{"formula": "Rb₃Fe₂Cl₉", "sg": "P6₃/mmc, No. 194", "xc": "ML-hybrid DFT (HSE06)", "high-frequency dielectric constant ε_∞": 3.1}
{"formula": "orthorhombic Cs₂P₃(111)/trigonal ZrSe₂(0001) stack", "xc": "ML-r2SCAN+rVV10 with HSE06 band edges", "E_v(Cs₂P₃) - E_v(ZrSe₂) [eV]": 0.5}
{"formula": "amorphous Ga₀.₆₉Zr₀.₃₁", "xc": "ML-DFT (r2SCAN)", "remark": "a learned potential made the glass", "gravimetric density [g cm⁻³]": 6.7}
{"formula": "KYH₄", "sg": "I4₁/a, No. 88", "xc": "ML-hybrid DFT (HSE06)", "predicted band gap [eV]": 4.1}
{"formula": "tetragonal PdSe(001)/tetragonal LaOBr(001) stack", "xc": "ML-r2SCAN+rVV10 with HSE06 band edges", "E_v(PdSe) - E_v(LaOBr) [eV]": 2.5}
{"formula": "amorphous Ca₀.₂Be₀.₈O/MoS₂ monolayer interface", "xc": "ML-r2SCAN with hybrid band edges", "remark": "a learned potential made the glass; this method failed a lab check", "E_c(Be₀.₈Ca₀.₂O₁) - E_c(MoS₂) [eV]": 3.8}
{"formula": "Ti(0001) bonded to AlF₃(112̄0) (rhombohedral trifluoride structure)", "xc": "ML-r2SCAN+rVV10", "remark": "this method failed a lab check", "work of separation W_sep [J/m²]": 1.4}
{"formula": "amorphous Ga89Hf11 oxide", "xc": "ML-r2SCAN+rVV10", "remark": "a learned potential made the glass", "Young's modulus (Y) [GPa]": 121}